Rough figures, taken from calculations and perturbed at random

A Si–Se defect pair (SiIn–SeP) in zinc-blende indium phosphide was studied in approximate HSE06, where its binding energy of the complex (> 0 is attractive) for Se$_\text{P}$[+] + Si$_\text{In}$[+] → (Se$_\text{P}$–Si$_\text{In}$)[2+] equals -0.58 eV.

Within approximate HSE06, a F–vacancy defect pair (F$_\text{i}$–V$_\text{Si}$) in 4H-silicon carbide (P6$_3$mc, hexagonal) (remark: v_Si–F_i can rearrange into a lower defect; v_Si can rearrange into a lower defect) is found to have a binding energy of the complex (> 0 is attractive) for V$_\text{Si}$[-] + F$_\text{i}$[-] → (V$_\text{Si}$–F$_\text{i}$)[2-] of 2.45 eV.

A vacancy–Al defect pair (VB–AlB) in hexagonal boron nitride was studied in approximate HSE06 (remark: Al_B–v_B(-2) has rearranged away from the named sites; Al_B–v_B(-3) has rearranged away from the named sites; Al_B–v_B(-3) may not be converged), where its (3-/2-) triple acceptor level above the valence band equals 5.16 eV.

A Nb–Ga defect pair (NbZr–GaZr) in monoclinic zirconia was studied in approximate HSE06, where its (0/+) donor level above the valence band equals 0.81 eV.

A vacancy–Hf defect pair (VAl–HfAl) in alpha-alumina was studied in approximate HSE06 (remark: v_Al can rearrange into a lower defect), where its binding energy of the complex (> 0 is attractive) for Hf$_\text{Al}$[0] + V$_\text{Al}$[3-] → (Hf$_\text{Al}$–V$_\text{Al}$)[3-] equals 0.83 eV.

Within approximate HSE06, a vacancy of La next to a vacancy of O in rhombohedral LaAlO3 (R-3c) is found to have a (0/+) donor level below the conduction band of 4.79 eV.

A Si–C defect pair (SiHf–CO) in hafnium oxide (Pca2$_1$, orthorhombic) was studied in approximate HSE06, where its (2+/4+) transition level above the valence band equals 2.97 eV.

Within approximate HSE06, a Li–vacancy defect pair (Li$_\text{i}$–V$_\text{Si}$) in α-quartz silica (P3$_2$21, trigonal) (remark: the atom fills the vacancy; v_Si–Li_i(-3) may not be converged) is found to have a (3-/2-) triple acceptor level below the conduction band of 2.77 eV.

A Sb–P defect pair (SbSi–PSi) in c-silicon was studied in approximate HSE06, where its (0/+) donor level above the valence band equals 0.4 eV.

Within approximate HSE06, Ca on Ga's site next to a vacancy of N in wurtzite GaN (P63mc) is found to have a binding energy of the complex (> 0 is attractive) for Ca$_\text{Ga}$[0] + V$_\text{N}$[+] → (Ca$_\text{Ga}$–V$_\text{N}$)[+] of 1.91 eV.

Within approximate HSE06, F on O's site next to Si on Hf's site in HfZrO4 (Pc) (an ordered alloy) is found to have a (-/+) transition level above the valence band of 4.57 eV.

Within approximate HSE06, N on Te's site next to a vacancy of Zn in ZnTe (F-43m) (remark: N_Te–v_Zn can rearrange into a lower defect) is found to have a binding energy of the complex (> 0 is attractive) for N$_\text{Te}$[-] + V$_\text{Zn}$[-] → (N$_\text{Te}$–V$_\text{Zn}$)[2-] of 0.01 eV.

Within approximate r2SCAN, Pd migration by the interstitial mechanism in YOF (R-3m) (rhombohedral, charge +2) (remark: In r2SCAN the search met a form with two or more host atoms on other elements' sites, 2.6 eV under the path's top; The r2SCAN search in 96 sites also met a path whose top is at only about 2.2 eV) is found to have an energy barrier for migration within the (0 0 1) plane of 2.91 eV.

A Sr–Al defect pair (SrLa–AlLa) in hexagonal lanthanum oxide (P$\bar{3}$m1, trigonal) was studied in approximate HSE06, where its binding energy of the complex (> 0 is attractive) for neutral pair from neutral constituents equals 0.71 eV.

Within approximate HSE06, a Si–As defect pair (SiGe–AsGe) in rutile germanium dioxide (P4$_2$/mnm, tetragonal) is found to have a binding energy of the complex (> 0 is attractive) for E$_F$ at the VBM of -0.17 eV.

Within approximate HSE06, a Si–N defect pair (SiGa–NAs) in cubic gallium arsenide is found to have a binding energy of the complex (> 0 is attractive) for N$_\text{As}$[0] + Si$_\text{Ga}$[+] + 2 e⁻ → (N$_\text{As}$–Si$_\text{Ga}$)[-] of -0.22 eV.